Formula & Symmetry & Functional & Plasma energy [eV] \\
\hline
Cu$_6$HfIn$_5$ & Cmmm & ML-r2SCAN & 4.57 \\
Ba5Hf2 & C2/c & ML-r2SCAN & 1.27 \\
TiAlPt6 & P4/mmm & ML-r2SCAN & 3.35 \\
IrSb$_2$Sr & Cmcm & ML-r2SCAN+rVV10 & 3.80 \\